Surrogate-model predictions

crystal & functional & remark & work of separation W_sep [J/m2] \\
\hline
Pm-3n Mo3Si(100) on Fm-3m Rb2PtCl6(100) & ML-r2SCAN+rVV10 & this method failed a lab check: work of separation & 0.66 \\
P42/mnm iridium oxide (110)/I4/mmm K2HgO2(001) stack & ML-r2SCAN+rVV10 & this method failed a lab check: work of separation & 0.66 \\
Fm-3m PtSn2(111)/R-3m boron suboxide (10-11) stack & ML-r2SCAN+rVV10 & this method failed a lab check: work of separation & 1.96 \\
P6/mmm YCu5(10-10)/Pm-3m TbMg(110) stack & ML-r2SCAN+rVV10 & - & 2.39 \\
La(111) on C-ended W2C(110) (ζ-Fe2N structure) & ML-r2SCAN+rVV10 & this method has passed no lab check, and failed one on pairs that react & 3.42 \\
I41md niobium phosphide (001)/P-62m Pd2Ge(10-10) stack & ML-r2SCAN+rVV10 & - & 4.15 \\
I4/m Ta4N5(001)/Fm-3m titanium carbide (100) stack & ML-r2SCAN+rVV10 & - & 2.58 \\
R-3m diyttrium carbide (0001)/I4/mmm Gd2BiO2(103) stack & ML-r2SCAN+rVV10 & - & 2.15 \\
Pnma palladium monogermanide (101)/Pnma barium hydride (011) stack & ML-r2SCAN+rVV10 & this method failed a lab check: work of separation & 1.32 \\
Ibam V6Si5(110) on P42/mnm CoGa3(100) & ML-r2SCAN+rVV10 & - & 2.88 \\
P-3m1 calcium iodide (0001)/P-62m calcium monophosphide (10-10) stack & ML-r2SCAN+rVV10 & - & 0.33 \\
P63/mmc rhenium(0001)/Pmmn ruthenium diboride (100) stack & ML-r2SCAN+rVV10 & - & 4.94 \\
I41md niobium arsenide (001)/F-43m zinc telluride (110) stack & ML-r2SCAN+rVV10 & this method failed a lab check: work of separation & 2.09 \\
R-3m gallium germanium telluride (0001)/Fm-3m radium fluoride (111) stack & ML-r2SCAN+rVV10 & - & 0.52 \\
F-43m aluminum antimonide (110)/P-62m CaAgAs(10-10) stack & ML-r2SCAN+rVV10 & - & 1.13 \\
Pm-3m YZn(110) on Pm-3m TlBr(110) & ML-r2SCAN+rVV10 & this method failed a lab check: work of separation & 1.16 \\
Pm-3m praseodymium hexaboride (111)/Fd-3m LuRh2(111) stack & ML-r2SCAN+rVV10 & - & 3.3 \\
F-43m aluminum phosphide (100)/Fm-3m lithium sulfide (110) stack & ML-r2SCAN+rVV10 & - & 1.05 \\
P4/nmm actinium oxychloride (001)/P-3m1 CaO2H2(0001) stack & ML-r2SCAN+rVV10 & - & 0.17 \\
P63/m Nb3Se4(10-10) on P-6m2 WC(10-10) & ML-r2SCAN+rVV10 & - & 2.02 \\
P-6m2 InSe(0001) on P-3m1 MgBr2(0001) & ML-r2SCAN+rVV10 & - & 0.17 \\
Fm-3m Ni(110) on F-43m AlAs(110) & ML-r2SCAN+rVV10 & this method failed a lab check: work of separation & 2.61 \\
Fm-3m Al(100) on Fm-3m ScS(100) & ML-r2SCAN+rVV10 & - & 1.11 \\
Fm-3m magnesium oxide (100)/Pa-3 ruthenium diselenide (100) stack & ML-r2SCAN+rVV10 & - & 0.5 \\
Cmcm strontium pyrotantalate (010)/Fm-3m silver bromide (100) stack & ML-r2SCAN+rVV10 & - & 0.5 \\
F-43m lithium zinc phosphide (110)/Pmmn chromium sulfide bromide (001) stack & ML-r2SCAN+rVV10 & - & 0.24 \\
R-3m PtCoO2(0001)/Fm-3m iridium(110) stack & ML-r2SCAN+rVV10 & - & 5.7 \\
P41212 SiO2(100) on Pnna GeAsSe(001) & ML-r2SCAN+rVV10 & - & 0.14 \\
P63/mmc C(0001) on R-3m KNdTe2(0001) & ML-r2SCAN+rVV10 & this method failed a lab check: work of separation & 0.24 \\
TiAl-terminated Ti3AlN(001) (antiperovskite structure)–palladium(001) interface & ML-r2SCAN+rVV10 & this method has passed no lab check, and failed one on pairs that react & 4.58 \\
CuZn(110) on Li-ended LiAlO2(101) (γ-LiAlO2 structure) & ML-r2SCAN+rVV10 & this method failed a lab check: a work of adhesion's change between two substrates & 0.69 \\
Immm Nb3B4(001)/P-421m AgYTe2(100) stack & ML-r2SCAN+rVV10 & this method failed a lab check: work of separation & 1.92 \\